Surrogate-model predictions

{"compound": "Ta₅Si₃ (110) grown on Mo₃Te₄ (011̄2)", "method": "ML-predicted r2SCAN+rVV10", "work of separation (WoS) [J/m²]": 2.26}
{"compound": "film of Co (0001) on litharge-structured SnO (001)", "method": "ML-predicted r2SCAN+rVV10", "remark": "this method failed a lab check: a work of adhesion's change between two substrates", "interfacial cleavage energy [J/m²]": 1.81}